ML-RPBE gives the (112) surface of Pt2Cu5Au (space group I4/mmm) an Ead of H using RPBE of -0.4 eV.

ML-r2SCAN meta-GGA gives the (20-1) surface of Y3RuGa3 (space group C2/m) a ΔE_ads(OH) at the r²SCAN level of -2.1 eV.

an ML model of the study of adsorption in HSE06+D4 (starting from r2SCAN+rVV10's structures) gives ordered Sn₀.₂₅Ge₀.₇₅Se(11-20) surface (space group R3m) a ΔE_ads of O (HSE06-D4) of 1.1 eV.

ML-RPBE predicts that NbAgZn₆(001) surface (space group P4/mmm) has an Ead of O using RPBE of 0.3 eV.

ML-RPBE predicts that Mg₂Ir₅ZnSn₂(110) surface (space group P4/mbm) has an Ead of C using RPBE of 1.6 eV.

an ML model of the study of adsorption in HSE06+D4 (starting from r2SCAN+rVV10's structures) gives Y₅Ga₂Bi₂(110) surface (space group Cmce) a ΔE_ads of S (HSE06-D4) of -3.5 eV.

ML-RPBE predicts that ZrV₂O₆(310) surface (space group Pbca) has an E_ads of CH₃ (RPBE) of 0.6 eV.

ML-r2SCAN meta-GGA predicts that Cu₃Al(110) surface (space group Fm-3m) has a hydrogen adsorption energy calculated with the r²SCAN functional of -0.2 eV.